These calculated values have been blurred a little, so none is exact.

The approximate r2SCAN+rVV10 result for the work of separation per unit area of Pm-3m LaPd3(110) on I4/m Nb5Se4(100) is 1.2 J/m2.
The approximate r²SCAN E(solute at interface) − E(solute in bulk AlN) for substitutional B on the Al or Ga site at the AlN/GaN(0001) heterointerface (2D concentration of 0.71×10¹⁴ atoms per cm²) is -0.56 eV.
Entry for a Ta_Hf-Va_O pair in ordered Hf₀.₅Zr₀.₅O₂ (Pc, alloy with ordered site occupancy): approximate HSE metastable E_CBM - E(−4/−3) = -0.29 eV.
Turning to a S_O-Sn_Si pair in α-quartz SiO₂ (P3₂21) (remark: S_O–Sn_Si(+3) may not be converged), the approximate HSE E_CBM - E(+1/+3) amounts to 7.08 eV.
For the activation barrier for 3D migration (upper bound) for B interstitial migration in bulk 2H-WSe₂ (q = -1), the approximate r²SCAN value is 2.55 eV.
Approximate r2SCAN+rVV10 with HSE06 band edges predicts the conduction-band offset (Cu₃TaSe₄ minus Ba₂OTe) for the cubic Cu₃TaSe₄(100)/tetragonal Ba₂OTe(001) heterojunction to be about -0.06 eV.
For the metastable E(+2/+3) - E_VBM for a Gaᵢ center in β-Ga₂O₃, the approximate r²SCAN value is about 2.33 eV.
In the approximate r2SCAN (VASP, relaxed) description of a-Ti₀.₅₀(Si,Ge)0.50/Si₀.₅Ge₀.₅ contact sample #13 with S_Ge at film site #1 (5 Ti + 1 Ge coordination), the Φ_Bn shift is about 0.15 eV.
Result for R-3m RbDyS2(0001) on R-3c Al2O3(0001) (remark: 4f levels left out), approximate r2SCAN+rVV10 with HSE06 band edges level, conduction-band offset (RbDyS₂ minus Al₂O₃): about -2.35 eV.
Approximate HSE migration barrier height along [0 1 0] for Cr interstitial migration in ordered crystalline InGaZnO₄ (q = +3, unpaired electrons: 3) (remark: r2SCAN's barrier changed by +0.41 eV from the smaller supercell to the larger, so it may not be converged in the cell's size): 1.17 eV.
Question: For P-doped Pt at 800 K, what is the solute segregation energy at the strongest trapping site in approximate r²SCAN? Answer: -2.00 eV.
The predicted activation barrier for 3D migration (upper bound) for diffusion of the Au_Ta-Va_Ta complex in WC-type TaN, using approximate r²SCAN, is about 4.31 eV.
Within approximate r2SCAN (Ansatz, on VASP's structure), the Φ_Bn shift for B for Si in plane 1 (site 1, with 2 Ti and 3 Si as neighbours) at a contact of amorphous Ti0.50Si0.50 on Si, sample 15 comes to 0.0 eV.
According to approximate HSE, the E_CBM - E(+1/+2) for a Si_In-Zn_In pair in cubic In₂O₃ (remark: the host may rearrange around Si_In–Zn_In(+2)) equals 2.57 eV.
With approximate HSE, the E_bind for neutral pair from neutral constituents (positive if bound) for In on Ga's site next to Sn on Ga's site in zinc-blende GaAs (F-43m) is -0.01 eV.
For a Nb_Ti-Va_O pair in tetragonal SrTiO₃ (I4/mcm) (remark: sensitive to the host's soft mode; the perfect host can distort, which the reference lacks), we find the approximate r²SCAN E_bind for Nb_Ti⁺¹ + Va_O⁺² ⇌ (Nb_Ti–Va_O)⁺³ (positive if bound) to be about -0.5 eV.
